| Compound | Space group | Functional | Predicted band gap [eV] |
|---|---|---|---|
| Li2BaBe4O6 | P4/ncc | ML-r2SCAN | 5.5 |
| GeZr2N4 | I-42d, no. 122 | ML-TASK | 2.0 |
| Mn2Ga3Si5B | C2/m, no. 12 | ML-r2SCAN | 0.0 |
| Nb6MnGe2 | P-62m, no. 189 | ML-r2SCAN | 0.0 |
| Ca2PbSi3O9 | P-1, no. 2 | ML-r²SCAN+rVV10 | 4.7 |
| YAgRu2O6 | Cmcm, no. 63 | ML-r2SCAN | 0.0 |
| K6Ag6ClF23 | Cm, no. 8 | ML-r2SCAN | 1.3 |
| Ca2TiO4 | R-3, no. 148 | ML-r2SCAN | 4.7 |
| Ba5(BO3)3Cl | C2221, no. 20 | ML-r2SCAN | 4.5 |
| ZrFeN | P4/nmm, no. 129 | ML-PBEsol | 0.0 |
| Ti3Sb2Se2 | C2/m, no. 12 | ML-r2SCAN | 0.0 |
| Al7Co2 | R-3m, no. 166 | ML-r2SCAN | 0.0 |
| Cu4MoO5 | I4, no. 79 | ML-r²SCAN+U | 0.9 |
| Ca12MgZn6 | Im-3, no. 204 | ML-r2SCAN | 0.0 |
| ordered In2Te2.5S0.5 | Pmm2, no. 25 | ML-r²SCAN+rVV10 | 0.7 |
| Li5Co9NiAs10 | I-4 | ML-r2SCAN | 0.0 |